Values estimated by a neural network for known or invented materials (not first-principles results).

Q: What does ML-r2SCAN+rVV10 give for SiBr4 (space group #139)?
A: The SOC-corrected cohesive energy is 2.9 eV/atom.